Estimates from a network trained on simulations for materials that may not exist

With ML-r2SCAN+rVV10, we obtain for the (10-14) facet of rhombohedral ScAgTeS (space group R-3m) an estimated E_gap at the surface of 1.11 eV.
Calculations on the (112) facet of tetragonal BaAgTeF (space group P4/nmm) with ML-r2SCAN yield an estimated E_gap at the surface of 1.78 eV.
With ML-r2SCAN, we obtain for the (001) facet of tetragonal DyBi2O4Cl (space group P4/mmm) (remark: 4f levels left out) an estimated E_gap at the surface of 1.86 eV.
With ML-r2SCAN, we obtain for the (11-20) facet of hexagonal Si3N4 (space group P63/m) an estimated E_gap at the surface of 2.34 eV.
With ML-r2SCAN+U, we obtain for the (010) facet of monoclinic Ba2AlO4 (barium aluminum oxide) (space group P21/c) an estimated E_gap at the surface of 2.10 eV.
With ML-r2SCAN, we obtain for the (11-1) facet of monoclinic Mg3CuGaO6 (magnesium copper gallium oxide) (space group C2/c) an estimated E_gap at the surface of 0.59 eV.
Calculations on the (010) surface of Cs2Ti6O13 (space group C2/m) with ML-r2SCAN yield an estimated E_gap at the surface of 3.15 eV.
Calculations on the (100) surface of P2Te3 (space group C2/m) with ML-r2SCAN+rVV10 yield an estimated E_gap at the surface of 0.43 eV.
With ML-r2SCAN+rVV10, we obtain for the (101) facet of monoclinic ZrTeS2 (space group P21/m) an estimated E_gap at the surface of 0.30 eV.
Calculations on the (010) facet of monoclinic MoWO4 (molybdenum tungsten oxide) (space group P2/c) with ML-r2SCAN+U yield an estimated E_gap at the surface of 1.04 eV.
With ML-r2SCAN, we obtain for the (-113) facet of triclinic Cu3Ge9As2P11Os2 (space group P-1) an estimated E_gap at the surface of 0.00 eV.
With ML-r2SCAN+rVV10, we obtain for the (0001) surface of SiAsSe3 (space group R-3) an estimated E_gap at the surface of 1.31 eV.
Calculations on the (010) surface of Ge4OSe3 (space group Pmn21) with ML-r2SCAN+rVV10 yield an estimated E_gap at the surface of 0.95 eV.
With ML-r2SCAN+U, we obtain for the (10-1) facet of monoclinic SrNa2NiF6 (strontium sodium nickel fluoride) (space group P21/c) an estimated E_gap at the surface of 4.47 eV.
With ML-r2SCAN, we obtain for the (100) surface of La3Sc2Bi3O12 (space group I213) an estimated E_gap at the surface of 2.74 eV.
Calculations on the (001) facet of monoclinic CeHo3Se6 (cerium holmium selenide) (space group P21/m) with ML-r2SCAN (remark: 4f levels left out) yield an estimated E_gap at the surface of 0.36 eV.